Rough figures, taken from calculations and perturbed at random

1. monoclinic HfO2 (P21/c), N on O's site next to Nb on Hf's site: approximate HSE06 hybrid DFT binding energy (positive if they attract) (between neutral defects) 2.34 eV